A fitted model's guesses for real and hypothetical materials

[ML-r2SCAN+rVV10] a-Hf32.17Ta1O66.83 (remark: a learned potential made the glass): Young modulus = 151 GPa
[ML-r2SCAN] Sn-doped Al at 450 K: ΔG_seg (bulk → GB) = -0.67 eV
[ML-r2SCAN] Y-Pd-Ag-Hg compound YPd4AgHg (I-4m2): rigidity modulus = 42.5 GPa
[an ML model of a dielectric-dependent hybrid+SOC] La0.5Bi0.5Lu0.5Y0.5O3/BiLuO3 on LaYO3(001) (remark: this method failed a lab check): ΔE_c (second layer relative to the first layer) = -0.26 eV